junction between PbHfO$_{3}$ and KTa$_{0.25}$Nb$_{0.75}$O$_{3}$ on a (001) KTaO$_{3}$ substrate; an ML model of a dielectric-dependent hybrid+SOC (remark: this method failed a lab check); electron barrier from the first layer into the second: -0.79 eV